Estimated by a model fitted to DFT

## c-Si, complex of substitutional Ag on the Si site and O substituting for Si at nearest-neighbour separation
ML-estimated HSE06 results
binding energy evaluated at mid-gap: 2.48 eV

## beta-Si3N4, one Si atom in place of a host N atom as a nearest neighbour of substitutional As on the N site
surrogate HSE06 results
binding energy (positive if they attract) (between neutral defects): 0.91 eV

## monoclinic HfO2, Hf vacancy as a nearest neighbour of Mn occupying one Hf site
estimated HSE06 results
binding energy (positive if they attract) (Mn_Hf(-1) + v_Hf(-1) → Mn_Hf–v_Hf(-2)): 0.77 eV

## α-Al2O3, F_O-Te_O complex
ML-HSE06 results
charge-conserving binding energy for F_O(+1) + Te_O(+1) → F_O–Te_O(+2): 0.08 eV